Surrogate-model predictions

[ML-r2SCAN+rVV10] cubic GaN (110)/rhombohedral Ga2O3 (0001) interface: W_sep = 1.83 J/m^2
[ML-r2SCAN+rVV10] Ru7B3 (0001)/RbLaS2 (0001) interface (remark: this method failed a lab check: work of separation): W_sep = 0.44 J/m^2
[ML-r2SCAN+rVV10] LaCd (111)/TiH2 (101) interface: W_sep = 1.54 J/m^2
[ML-r2SCAN+rVV10] MnO2 (100)/ZnCl2 (010) interface: W_sep = 0.69 J/m^2
[ML-r2SCAN+rVV10] Pb (001) bonded to MoC (10−11) (tungsten carbide structure) (remark: this method has passed no lab check, and failed one on pairs that react): W_sep = 1.8 J/m^2
[ML-r2SCAN+rVV10] Pd (111)/BeTe (110) interface (remark: this method failed a lab check: work of separation): W_sep = 1.89 J/m^2
[ML-r2SCAN+rVV10] FeSi (100)/YF3 (010) interface: W_sep = 0.7 J/m^2
[ML-r2SCAN+rVV10] PtP2 (100)/SiGe (110) interface: W_sep = 2.41 J/m^2